Estimates only: a machine-learned model predicted what each named method would give, and no value below is a calculation or measurement. Some random noise has been added.

Surrogate r2SCAN interface segregation energy for substitutional P at the ScPd3/Si(001) interface (remark: an idealized interface): -0.8 eV.
What does surrogate r2SCAN give for the interfacial dopant segregation energy of the C-on-Si substitution at the plane of contact between HfIr3 and Si(111) (remark: an idealized interface)? -0.7 eV.
In the surrogate r2SCAN description of the Mo2C/SiGe(001) interface with one Ga atom in place of a host Si atom (remark: an idealized interface), the bulk-to-interface segregation energy is -0.34 eV.
At the surrogate r2SCAN level, the interface segregation energy (lowest-energy interface site minus semiconductor bulk site) for the Au interstitial at the buried interface of amorphous SiO2-covered Ge(001) (remark: an idealized interface; a learned potential made the glass) is about -2.43 eV.
For a single Ag interstitial at the interface of SiGe(001) with an overlayer of amorphous Dy0.9Si0.1O1.55 (remark: an idealized interface; a learned potential made the glass), the interfacial dopant segregation energy expected from surrogate r2SCAN is -2.3 eV.
The interfacial segregation energy (energy at the preferred interface site, taking the semiconductor interior as zero) obtained with surrogate r2SCAN for the Pd_i defect at the interface of SiGe(110) with an overlayer of TiSi2 (C54) (remark: an idealized interface) is -2.05 eV.
